Machine-learning estimates.

Calculations on a stack with a mixed oxide of lanthanum (75%) and terbium (25%) between amorphous SiO₂ and amorphous HfO₂ with ML-r2SCAN (remark: a learned potential made the glass; this method failed a lab check; the HfO2 is largely crystalline) yield a ΔVT of -0.594 V.

Calculations on Zr₂BiSb (No. 194) with ML-r2SCAN, quasi-harmonic to first order yield a mean linear thermal expansion coefficient at 300 K from r2SCAN of 9.0 ppm/K.